Co with P in solid solution (600 K) | ML-r2SCAN meta-GGA | Gibbs free energy of grain boundary segregation -0.87 eV
Ba₄SbAsO (I4mm), point defect Hᵢ, in the growth limit that most favours this defect | ML-r2SCAN+rVV10 with HSE06 band edges (remark: further charges may be stable) | defect formation energy at mid-gap 0.81 eV
glassy Si₀.₅₈B₀.₂₆La₀.₁₆O₁.₃N₀.₃₃ | ML-r2SCAN+rVV10 (remark: a learned potential made the glass) | mass density (ρ) 3.16 g/cm^3
La₃Cs₂Se₃S₃ (P6̄m2) | ML-r2SCAN+rVV10 | E_form -2.09 eV/atom
ordered Ga₀.₈₇₅Al₀.₁₂₅P (F4̄3m), point defect Mg_Ga, in the growth limit that most favours this defect | ML-r2SCAN with HSE06 band edges (remark: further charges may be stable) | defect formation energy at mid-gap 0.41 eV
glassy As₃₉Sb₃₂S₂₉ | ML-r2SCAN+D3 (remark: a learned potential made the glass) | estimated electronic gap not counting tail states 1.29 eV
germanium diselenide (GeSe₂) (P2₁/c), point defect Ge_Se | ML-HSE06 hybrid DFT (remark: further charges may be stable) | transition level ε(0/-1) measured from the VBM 1.77 eV
Zn₃Cu (P6₃/mmc), Zn/Cu site exchange, charge: 0 | ML-r2SCAN meta-GGA | formation energy of a close antisite pair 0.29 eV
ordered GeTe₀.₄S₁.₆ (P4/n), point defect Ga_Ge | ML-r2SCAN+rVV10 with HSE06 band edges (remark: further charges may be stable) | transition level ε(0/-1) measured from the VBM 0.63 eV
thorium nitride iodide (ThNI) (P4/nmm), point defect Nb_Th | ML-r2SCAN+rVV10 with HSE06 band edges (remark: further charges may be stable) | transition level ε(0/-1) measured from the VBM 3.33 eV
glassy HfO₂-MgO-SiO₂ (15 mol% MgO and 14 mol% SiO₂, balance HfO₂) | ML-r2SCAN+rVV10 (remark: a learned potential made the glass) | mass density (ρ) 7.84 g/cm^3
Ir₂SrO₅ (P6̄m2), point defect Va_Sr (q = 0), Sr-rich conditions | ML-r2SCAN meta-GGA | defect formation enthalpy ΔH_f 6.58 eV
SiGe₃/lanthanum oxide interface | ML-r2SCAN with hybrid band edges (remark: a learned potential made the glass; this method failed a lab check) | conduction-edge offset (La₂O₃ relative to SiGe₃) 2.43 eV
ordered LiI₀.₂₅Br₀.₇₅ (Pmn2₁) | ML-r2SCAN meta-GGA | E_form -1.63 eV/atom
Y₂Au/3C-SiC(110) interface | ML-r2SCAN with HSE06 band edges (remark: this method failed a lab check) | E_c − E_F at the interface 0.66 eV
AgAuS (Pnma), Ag migration by the vacancy mechanism, charge: 1, path: the easiest | ML-HSE06 on a learned potential's paths | E_mig 0.21 eV